Machine-learning estimates, not calculations

{"compound": "zinc-blende InP", "space_group": "F-43m", "system": "Mg on In's site next to interstitial Cu", "method": "surrogate HSE", "Eb (> 0 is attractive) for (Mg_In-Cu_i)[0] formed from Mg_In[1−] + Cu_i[1+] [eV]": 0.48}
{"compound": "rhombohedral lanthanum aluminium oxide", "space_group": "#167", "system": "tin hopping between interstitial positions, q=0", "method": "ML-estimated HSE", "migration barrier [eV]": 1.03}
{"compound": "4H-carborundum", "system": "titanium–aluminum complex (Ti_C–Al_Si)", "method": "ML-predicted HSE", "remark": "shallow levels aren't counted", "acceptor level (0/1−) below Ec [eV]": 1.32}
{"compound": "β-gallium sesquioxide", "space_group": "#12", "system": "tungsten hopping between interstitial positions, q=+2", "method": "ML-r²SCAN", "migration barrier [eV]": 1.28}
{"compound": "alpha-quartz silicon(IV) oxide", "space_group": "#154", "system": "zinc–scandium complex (Zn_Si–Sc_Si)", "method": "surrogate HSE", "Eb (> 0 is attractive) for (Sc_Si-Zn_Si)[1+] formed from Sc_Si[0] + Zn_Si[1+] [eV]": 1.48}
{"compound": "alpha-aluminum(III) oxide", "system": "defect pair of an interstitial vanadium atom and a nitrogen-for-oxygen substitution", "method": "estimated HSE", "Eb (> 0 is attractive) for (N_O-vanadium_i)[2+] formed from N_O[0] + vanadium_i[2+] [eV]": 2.13}
{"compound": "diamond-cubic germanium", "space_group": "#227", "system": "antimony–carbon complex (Sb_Ge–C_Ge)", "method": "estimated HSE", "Eb (> 0 is attractive) for (C_Ge-Sb_Ge)[1−] formed from C_Ge[0] + Sb_Ge[1+] + 2 e⁻ [eV]": 0.13}
{"compound": "garnet Y3Al5O12", "space_group": "#230", "system": "nitrogen hopping between interstitial positions, q=+1", "method": "ML-estimated r²SCAN", "migration barrier [eV]": 1.25}